Provenance: each value below was estimated by a machine-learned model emulating the named method, and none was calculated or measured. Some random noise has been added.

In the estimated r2SCAN description of an interface holding F at 2.5 atoms per nm² between Cu3Au(111) and rutile-type IrO2(110) (remark: not checked against measurements), the work of separation (relaxed separated slabs minus the joined interface, per unit area, with the impurity on its preferred side) is 1.36 J/m2.
Note on substitutional Hf on the B site adjacent to the B vacancy in cubic BN (remark: all defects neutral): defect-pair binding energy with estimated HSE06 is 5.8 eV.
In the case of a film of Ir(001) on β-gallia-type Ga2O3(100) with a sheet density of 1.4e14 N atoms per cm² at the interface (remark: not checked against measurements), the relaxed work of adhesion from estimated r2SCAN is 0.8 J/m2.
The short answer is that the estimated HSE06 attachment energy (one extra neutral interstitial joining a neutral cluster, positive if bound) for the vacancy-dopant cluster Si2V in germanium after capturing the Cu_i defect is 3.30 eV.
Q: What is the estimated r2SCAN solute segregation energy (energy with the dopant at its preferred interface site less that with it in the semiconductor) for the Nb interstitial at the interface of LaGa2 on Ge(001) (remark: an idealized interface)? A: about -2.2 eV.
With the estimated r2SCAN+rVV10 functional, the relaxed work of separation for Pd(001) on polar orthorhombic hafnia-type HfO2(210) with H at an areal density of 14.0 nm^-2 between them (remark: this method failed a lab check: a work of adhesion's change between two substrates) works out to 1.0 J/m².
